Learned estimates of DFT results (not simulated directly)

## NbSb3O7 (P-1)
ML-DFT-r2SCAN results
high-frequency relative permittivity: 5.25

## CsSi3BP4 (C2/m)
ML-DFT-HSE06 results
high-frequency relative permittivity: 6.28

## Mg2GeTe4 (Pnma)
ML-r²SCAN+rVV10 and HSE06 results
high-frequency relative permittivity: 8.2

## Sr2Np2O7 (P21/m)
ML-r²SCAN and HSE06 results
high-frequency relative permittivity: 4.03